Zr6OCu in R32, neutral Cu monovacancy, Cu-rich by ML-r2SCAN -> change in net magnetisation 0.0 μ_B
Ba3PdGa10O20 in C2/m, neutral O monovacancy, O-rich by ML-r2SCAN -> change in net magnetisation 0.0 μ_B